ML-r²SCAN predicts that a GaBi/Al2O3 stack (remark: a learned potential made the glass) has a unrelaxed work of separation of 0.37 J/m².

ML-r²SCAN predicts that a single Al ↔ C site swap in AlCHfTa (P-6m2, no. 187) (charge: 0) has an energy to exchange two nearby atoms of 4.64 eV.

ML-r²SCAN+rVV10 with HSE06 band edges predicts that the Cmcm NbB(010)/P2_1/c Ba2Bi2O5(10-1) interface (remark: this method failed a lab check) has an electron barrier of 0.10 eV.

ML-DD-RSH-CAM gives a Cl dopant on a S site in BS2 (P2_1/c, no. 14) (remark: further charges may be stable) a transition level above valence band (0/-1) of 2.24 eV.